Estimated by a model fitted to DFT

formula; functional; remark; W_sep [J/m2]
film of Dy(10-11) on TaN(11-20) [P-62m]; ML-r2SCAN+rVV10; -; 3.65
film of Cu2CdSiTe4(103) on Cu2O(110); ML-r2SCAN+rVV10; -; 1.03
film of NiSi(001) on PtAs2(110); ML-r2SCAN+rVV10; this method failed a lab check: work of separation; 2.47
film of Co2FeGa(100) on Si3Ge(110) [diamond structure (100)]; ML-r2SCAN+rVV10; this method failed a lab check: work of separation; 3.39
film of MnPt(101) on ThOSe(001); ML-r2SCAN+rVV10; this method failed a lab check: work of separation; 1.03
Fm-3m TiC(100) on I4/m Nb4N5(001); ML-r2SCAN+rVV10; -; 4.15
Pm-3m Na3OCl(110) on C2/c BiVO4(11-1); ML-r2SCAN+rVV10; -; 1.21
P63/mmc Ru(10-10) on C2/c YNbO4(010); ML-r2SCAN+rVV10; this method failed a lab check: work of separation; 1.16
Al-terminated 211 MAX-structured V2AlC(0001) with a Ta(110) overlayer; ML-r2SCAN+rVV10; this method has passed no lab check, and failed one on pairs that react; 4
film of Y5Ge3(0001) on Nb2AlC(0001); ML-r2SCAN+rVV10; -; 3.56
film of Ta2GaC(0001) on Nb3Sn(110); ML-r2SCAN+rVV10; -; 4.6
film of BaI2(001) on cubic C(111); ML-r2SCAN+rVV10; -; 0.55